ML-DFT-r2SCAN gives CuZn in P4/nmm a DOS-weighted average phonon frequency ωav of 149 1/cm.